Neural-network predictions for real and hypothetical materials (not calculations):

formula	symmetry	method	crystal binding energy relative to isolated atoms [eV/atom]
YIn3Ba4	R-3m	ML-r2SCAN+rVV10	3.1